CaGaSiN3 in Cc
functional: ML-r2SCAN meta-GGA
formation energy per atom: -1.18 eV atom⁻¹

Te2Pd5S6 in C2
functional: ML-HSE06 hybrid DFT
predicted band gap: 0.44 eV